stack with a mixed oxide of neodymium (75%) and molybdenum (25%) between amorphous SiO2 and amorphous HfO2; ML-r²SCAN (remark: a learned potential made the glass; this method failed a lab check; the HfO2 is largely crystalline); threshold shift: -0.445 V
stack with a mixed oxide of tungsten (50%) and europium (50%) between amorphous SiO2 and amorphous HfO2; ML-r²SCAN (remark: a learned potential made the glass; this method failed a lab check; the HfO2 is largely crystalline); threshold shift: -0.272 V